Estimated by a model fitted to DFT

A-lanthanum oxide, Co–Y defect pair (Co_i–Y_La) by ML-estimated hybrid DFT (HSE06) -> pairing energy for neutral pair from neutral constituents (> 0 is attractive) 0.22 eV
tin dioxide (space group P4_2/mnm, No. 136), interstitial vanadium diffusion, rutile, 2+ charge state by ML-predicted DFT (r2SCAN) -> migration barrier 0.92 eV
cubic boron arsenide, vacancy–As defect pair (V_As–As_B) by ML-predicted hybrid DFT (HSE06) (remark: shallow levels aren't counted) -> (+1/0) thermodynamic transition level above the valence band edge 1.03 eV
cubic yttrium oxide (space group Ia-3, No. 206), H–C defect pair (H_i–C_O) by ML-estimated hybrid DFT (HSE06) (remark: shallow levels aren't counted) -> (0/−1) thermodynamic transition level below the conduction band edge 2.2 eV